{"compound": "Na3Nd3HfP14O43", "space_group": "P21/c, monoclinic", "method": "ML-r2SCAN", "low-frequency dielectric constant": 6.9}
{"compound": "Ru with Pd in solid solution (400 K)", "method": "ML-r2SCAN", "Gibbs energy of GB segregation [eV]": -0.39}
{"compound": "K2ZrSiTeSO2", "space_group": "Cmcm, orthorhombic", "method": "ML-r2SCAN+rVV10", "conduction-band effective mass [m_e]": 0.63}
{"compound": "SrTeF6", "space_group": "I4/m, tetragonal", "system": "fluorine-site vacancy, defect formation energy minimized over growth conditions", "method": "ML-r2SCAN with HSE06 band edges", "remark": "further charges may be stable", "formation energy (E_F = E_g/2) [eV]": 1.13}
{"compound": "Co30OsSi9", "space_group": "C2/m, monoclinic", "method": "ML-r2SCAN", "ΔH_f [eV/atom]": -0.19}
{"compound": "ML SnSe on a Mg(0001) electrode", "method": "ML-r2SCAN+rVV10", "unrelaxed work of separation W_sep [J/m^2]": 0.66}
{"compound": "Mg2CuBiO6", "space_group": "R3, rhombohedral", "method": "ML-r2SCAN", "ΔH_f [eV/atom]": -1.62}
{"compound": "Co2GeP", "space_group": "Pmmn", "method": "ML-r2SCAN", "plasma energy ħω_p [eV]": 4.34}
{"compound": "Pt(100)/Ni3Sn4(100)", "method": "ML-r2SCAN+rVV10", "remark": "this method failed a lab check", "work of interfacial separation [J/m^2]": 3.86}
{"compound": "Cs2O(10-14)/CsS(011) stack", "method": "ML-r2SCAN+rVV10 with HSE06 band edges", "VBM of Cs2O relative to CsS [eV]": 0.92}
{"compound": "GaP/Zn0.8125Mg0.1875Se on GaP(001)", "method": "ML-HSE06 + SOC", "remark": "this method failed a lab check", "CBM of Zn0.8125Mg0.1875Se relative to GaP [eV]": -0.14}
{"compound": "ZnCa2Se3", "space_group": "Cc", "system": "Zn on Se's site", "method": "ML-HSE06", "remark": "further charges may be stable", "E(0/+) - E_VBM [eV]": 1.95}
{"compound": "U3Mn11CoGe10Ir6", "space_group": "P4/n, tetragonal", "method": "ML-r2SCAN", "compression modulus [GPa]": 127}
{"compound": "Cs8Rb4Bi4Te3Se9(211) surface", "space_group": "P-1, triclinic", "method": "an ML model of the study of adsorption in HSE06 (starting from r2SCAN+rVV10's structures)", "E_ads(O) from HSE06 [eV]": 1.35}
{"compound": "Ba0.5Pb0.5SnO3/BiInO3 heterojunction grown on YLuO3(001)", "method": "an ML model of a dielectric-dependent hybrid + SOC", "remark": "this method failed a lab check", "VBM of Ba0.5Pb0.5SnO3 relative to BiInO3 [eV]": -0.76}
{"compound": "Pd3Ge", "space_group": "Pm-3m, cubic", "system": "palladium vacancy hopping, ion charge: 1, path: the easiest", "method": "ML-HSE06 on a learned potential's paths", "E_m [eV]": 0.74}
{"compound": "Ba2PtPdSb2", "space_group": "P-6m2", "method": "ML-r2SCAN", "ρ(300 K) [micro-ohm cm]": 33.2}
{"compound": "Ir(100)/ZnTiO3(10-14)", "method": "ML-r2SCAN+rVV10 with HSE06 band edges", "remark": "this method failed a lab check", "n-type Schottky barrier height [eV]": 1.62}
{"compound": "Mg3TiCu2", "space_group": "Fd-3m, cubic", "system": "neutral copper-site vacancy, copper-rich environment", "method": "ML-r2SCAN", "ΔE_f [eV]": 1.17}
{"compound": "GaSb/AlAsSb (25% Sb) heterojunction grown on ZnSe(110)", "method": "ML-HSE06 + SOC", "remark": "this method failed a lab check", "VBM of GaSb relative to AlAs0.75Sb0.25 [eV]": 1.24}
{"compound": "Zn0.5625Cd0.4375Se/In0.5Ga0.5P on In0.375Ga0.625As(001)", "method": "ML-HSE06 + SOC", "remark": "this method failed a lab check", "CBM of In0.5Ga0.5P relative to Zn0.5625Cd0.4375Se [eV]": 0.28}
{"compound": "Ru", "space_group": "P63/mmc", "system": "dilute Ga solute", "method": "ML-r2SCAN", "heat of solution ΔH_sol from the pure element [eV]": -0.06}
{"compound": "amorphous Bi–Si–Mg–O (17.7 at.% Bi, 15.8 at.% Si, 4.1 at.% Mg and 62.3 at.% O)", "method": "ML-r2SCAN with HSE06's shift", "remark": "a learned potential made the glass; this method failed a lab check", "estimated Tauc band gap [eV]": 3.98}
{"compound": "K16ThSi3O16", "space_group": "P21/c, monoclinic", "method": "ML-r2SCAN", "conduction-band effective mass [m_e]": 0.54}